Note: every value here is a machine-learned estimate of the named method's result; none was calculated or measured. Some random noise has been added.

Using ML-r2SCAN, we find that the best-site segregation energy (interface minus semiconductor interior) for the O_i defect at the amorphous Hf2La2O7/Si(001) interface (remark: an idealized interface; a learned potential made the glass) is about -1.4 eV.
In the ML-HSE06 description of the nearest-neighbour configuration of substitutional Mn and In on a host lattice site in germanium (remark: all defects neutral), the binding energy is 0.0 eV.
Q: What is the ML-r2SCAN relaxed work of adhesion for the Ru(0001)/O-ended delafossite-type PdCoO2(0001) interface with 0.86 ML of C (remark: not checked against measurements)? A: about 2.1 J/m2.
Turning to one B atom in an interstitial position paired with substitutional Al on the Si site at nearest-neighbour distance in Si, the ML-HSE06 pair dissociation energy (energy needed to split the neutral pair into isolated neutral defects) amounts to 2.2 eV.
